1. triclinic Ca₂₈Sc₄Ga₁₄Sn [P-1, triclinic]: ML-DFT-r2SCAN lowest plasma frequency 1.0 eV
2. trigonal Ca₂TiSi₂Mo [P3, trigonal]: ML-DFT-r2SCAN lowest plasma frequency 1.2 eV
3. orthorhombic Te₃Zr₆O [Cmc2₁, orthorhombic]: ML-DFT-r2SCAN lowest plasma frequency 1.4 eV
4. monoclinic KTa₃₀Ni₁₈C₁₂ [P2₁, monoclinic]: ML-DFT-r2SCAN lowest plasma frequency 1.1 eV
5. tetragonal BaFeIn₃ [I4mm, tetragonal]: ML-DFT-r2SCAN lowest plasma frequency 2.3 eV
6. tetragonal Tb₂Cu₂As [P4/mbm, tetragonal]: ML-DFT-r2SCAN lowest plasma frequency 2.8 eV
7. orthorhombic Sc₅Ni₂Ge₆ [Cmmm, orthorhombic]: ML-DFT-r2SCAN lowest plasma frequency 1.7 eV
8. orthorhombic Ti₅Bi [Cmmm, orthorhombic]: ML-DFT-r2SCAN lowest plasma frequency 1.6 eV